C10H12Br6N4O in Fdd2
functional: ML-r²SCAN+rVV10
modulus of elasticity in shear: 5.4 GPa

K2GeF8 in C2/m, (10-1)-oriented surface
functional: ML-r²SCAN
ionization potential: 9.14 eV

NaBr(100) [Fm-3m] deposited on WSe2(0001) [R3m]
functional: ML-r²SCAN+rVV10
remark: this method failed a lab check
work of separation per unit area: 0.23 J/m2

β-Ga0.75Al1.25O3/β-Al0.25In0.25Ga1.5O3 heterojunction, strained to β-Al0.75Ga1.25O3 (001)
functional: an ML model of a dielectric-dependent hybrid + spin-orbit coupling
remark: this method failed a lab check
conduction band lineup (β-Al0.25In0.25Ga1.5O3 measured from β-Al1.25Ga0.75O3): -1.20 eV

MgO, Cu_Mg defect, at the allowed chemical potentials that minimize its formation energy
functional: ML-r²SCAN with HSE06 band edges
remark: further charges may be stable
defect formation enthalpy with the Fermi energy at midgap: 0.68 eV

Fe(110)/CaZrO3(001) interface
functional: ML-r²SCAN+rVV10 with HSE06 band edges
barrier height ΦBn: 1.44 eV

AlV4Te8 in F-43m, (211)-oriented surface
functional: an ML model of the study of adsorption in HSE06+D4 (starting from r²SCAN's structures)
energy of adsorption of CO from the D4-corrected HSE06 hybrid functional: -1.07 eV

SrSbO2Br in Cmcm
functional: ML-r²SCAN+rVV10
modulus of elasticity in shear: 28.9 GPa

Na2La3Sc3Ni10 in Pmmm
functional: ML-r²SCAN
modulus of elasticity in shear: 23.9 GPa

YMn2Co2Ga2Sn2 in P4mm
functional: ML-r²SCAN
predicted band gap: 0.00 eV

KI(100) [Fm-3m] deposited on CaPtO3(010) [Cmcm]
functional: ML-r²SCAN+rVV10
remark: this method failed a lab check
work of separation per unit area: 0.86 J/m2

Ge3N4 in P63/m, (11-20)-oriented surface
functional: ML-r²SCAN
ionization potential: 5.54 eV